{"compound": "V₂Ir₃Co intermetallic", "space_group": "P4/nmm", "method": "ML-DFT-r2SCAN", "free-carrier plasma frequency [eV]": 4.52}